A fitted model's guesses for possibly hypothetical materials (not simulated directly):

Task: estimate the ML-r²SCAN+rVV10 with HSE06 band edges result for Cu(111) on Ti-ended CaTiO3(010) (orthorhombic perovskite structure).
Answer: n-type SBH 0.42 eV

Q: What does ML-r²SCAN give for PrCoSbH (P4/nmm)?
A: The shear elastic modulus is 50 GPa.

Q: What does ML-r²SCAN give for amorphous Ta76Mg24 oxide (remark: a learned potential made the glass)?
A: The static relative permittivity εr is 17.1.

Q: What does ML-r²SCAN give for CaMgIn (I4/mmm)?
A: The plasma frequency ωp is 4.15 eV.

Q: What does ML-r²SCAN give for C10H8ClN3O4 (P-1)?
A: The shear elastic modulus is 5.5 GPa.

Task: estimate the ML-HSE06+SOC result for the In0.25Ga0.75As/Al0.3125Ga0.6875As0.625Sb0.375 heterojunction, strained to InP (001) (remark: this method failed a lab check).
Answer: ΔEc (Al0.3125Ga0.6875As0.625Sb0.375 relative to In0.25Ga0.75As) 0.60 eV

Task: estimate the ML-r²SCAN result for the (100) surface of La24Sm7SbO45 (Imm2).
Answer: E_surf 0.92 J/m2

Task: estimate the ML-r²SCAN result for the (010) surface of Ca3Lu2Ge5 (Pnma).
Answer: E_surf 0.84 J/m2

Task: estimate the ML-r²SCAN+rVV10 result for the SiSe2(110)/FeP2(101) interface, coincidence cell 2 (remark: this method failed a lab check).
Answer: work of separation (WoS) 0.38 J/m2

Q: What does ML-HSE06+SOC give for the In0.0625Al0.9375As0.3125P0.6875/GaAs heterojunction, strained to AlAs (001) (remark: this method failed a lab check)?
A: The ΔEv (In0.0625Al0.9375As0.3125P0.6875 relative to GaAs) is -0.75 eV.

Q: What does ML-r²SCAN+rVV10 give for a-Ta0.88Hf0.09La0.03O2.43 (remark: a learned potential made the glass)?
A: The formation energy per atom is -3.11 eV atom⁻¹.

Q: What does ML-r²SCAN+rVV10 give for amorphous Mg51Hf24Ti16Ga9 oxide (remark: a learned potential made the glass)?
A: The Young's modulus is 131 GPa.

Q: What does ML-r²SCAN with HSE06 band edges give for Co on Si(111) (remark: this method failed a lab check)?
A: The n-type SBH is 0.60 eV.

Q: What does ML-GGA-PBEsol give for SiPt2 (P422)?
A: The electrical resistivity at 300 K is 16.7 μΩ cm.

Task: estimate the ML-GGA-PBEsol result for Mn3Nb5 (Im-3m).
Answer: ΔEf -0.09 eV atom⁻¹

Task: estimate the ML-r²SCAN+rVV10 result for the Si(100)/TmIn3(100) interface (remark: this method failed a lab check).
Answer: work of separation (WoS) 2.07 J/m2

Q: What does an ML model of a dielectric-dependent hybrid+SOC give for the β-AlIn0.25Ga0.75O3/β-Al1.25In0.25Ga0.5O3 heterojunction, strained to β-Al0.5Ga1.5O3 (001) (remark: this method failed a lab check)?
A: The ΔEv (β-AlIn0.25Ga0.75O3 relative to β-Al1.25In0.25Ga0.5O3) is 0.09 eV.

Task: estimate the ML-r²SCANh result for Sn7Cs7SbSe12 (R3).
Answer: static dielectric constant ε0 12.5

Q: What does an ML model of a dielectric-dependent hybrid+SOC give for the BaTiO3/BaSn0.5Ge0.5O3 heterojunction, strained to PrScO3 (001) (remark: this method failed a lab check)?
A: The ΔEc (BaSn0.5Ge0.5O3 relative to BaTiO3) is -1.49 eV.

Task: estimate the ML-r²SCAN with HSE06 band edges result for Sn on c-BN(001) (remark: this method failed a lab check).
Answer: n-type SBH 3.26 eV

Task: estimate the ML-r²SCAN result for ZrB12/CdTe(110).
Answer: interface energy E_int 1.66 J/m2

Task: estimate the ML-r²SCAN+rVV10 result for a bilayer of SiGa (remark: this method failed a lab check).
Answer: reversible work of separation per unit interface area 0.360 J/m2

Task: estimate the ML-r²SCAN result for V dissolved in Co (hcp) at 800 K.
Answer: free energy change per solute atom on segregation from the bulk to grain boundaries -0.16 eV

Q: What does ML-DD-RSH-CAM give for a chromium atom occupying a tantalum lattice site in Ta2Sr4O9 (P63/m) (remark: further charges may be stable)?
A: The transition level ε(0/+1) measured from the VBM is 1.70 eV.